Properties predicted by machine learning:

[ML-r²SCAN] Sc2IrSi2 (P4/mbm), neutral vacant Sc site (VSc), Sc-rich chemical potentials: formation enthalpy = 3.82 eV
[ML-r²SCAN] Pr2O2(CO3) (Fmm2), neutral O vacancy, O-rich: formation enthalpy = 4.74 eV
[ML-r²SCAN] Y5BSe4 (P3), neutral vacant Se site (VSe), Se-rich chemical potentials: formation enthalpy = 4.66 eV
[ML-r²SCAN] CdTiO3 (Pna21), neutral O vacancy, O-rich: formation enthalpy = 4.52 eV
[ML-r²SCAN+U] In2O (P4/nmm), neutral vacant In site (VIn), In-rich chemical potentials: formation enthalpy = 0.47 eV
[ML-r²SCAN] Ag2InBS4 (I-4), neutral vacant In site (VIn), In-rich chemical potentials: formation enthalpy = 3.95 eV
[ML-r²SCAN] Ga3AsS3 (Pnma), neutral vacant S site (VS), S-rich chemical potentials: formation enthalpy = 2.16 eV
[ML-r²SCAN] Tm2GaSb (Cmcm), neutral vacant Ga site (VGa), Ga-rich chemical potentials: formation enthalpy = 2.54 eV
[ML-r²SCAN] CaSc2Si3O10 (P21/m), neutral vacant Ca site (VCa), Ca-rich chemical potentials: formation enthalpy = 11.26 eV
[ML-r²SCAN+rVV10] CdMo4S8 (P63/mmc), neutral vacant Mo site (VMo), Mo-rich chemical potentials: formation enthalpy = 5.35 eV
[ML-r²SCAN] BaPd2Fe2 (Fddd), neutral vacant Fe site (VFe), Fe-rich chemical potentials: formation enthalpy = 0.47 eV
[ML-r²SCAN] C14H15NO5 (P1), neutral vacant H site (VH), H-rich chemical potentials: formation enthalpy = 1.78 eV
[ML-r²SCAN] TiNbAl2 (I-4m2), neutral Ti vacancy, Ti-rich: formation enthalpy = 2.49 eV
[ML-r²SCAN] BaPd2Ga (Pna21), neutral vacant Ga site (VGa), Ga-rich chemical potentials: formation enthalpy = 2.03 eV
[ML-r²SCAN] ScAsO3 (R3m), neutral vacant O site (VO), O-rich chemical potentials: formation enthalpy = 4.42 eV
[ML-r²SCAN] ErOSi (Pnma), neutral O vacancy, O-rich: formation enthalpy = 6.14 eV
[ML-r²SCAN] LaAl4 (I4/mmm), neutral vacant Al site (VAl), Al-rich chemical potentials: formation enthalpy = 0.42 eV
[ML-r²SCAN+rVV10] Ag2CTeSe2 (Imm2), neutral Ag vacancy, Ag-rich: formation enthalpy = 0.09 eV
[ML-r²SCAN] SbAu4 (I4/m), neutral Sb vacancy, Sb-rich: formation enthalpy = 0.14 eV
[ML-r²SCAN] HfBeSi (P63/mmc), neutral Si vacancy, Si-rich: formation enthalpy = 3.65 eV
[ML-r²SCAN] SrTiN2 (Pna21), neutral vacant N site (VN), N-rich chemical potentials: formation enthalpy = 3.94 eV
[ML-r²SCAN] Ba2SrCo3F14 (Amm2), neutral vacant Ba site (VBa), Ba-rich chemical potentials: formation enthalpy = 10.82 eV
[ML-r²SCAN] TiO2 (P21/c), neutral vacant O site (VO), O-rich chemical potentials: formation enthalpy = 4.92 eV
[ML-r²SCAN] LiGa6N4 (Cc), neutral N vacancy, N-rich: formation enthalpy = 1.85 eV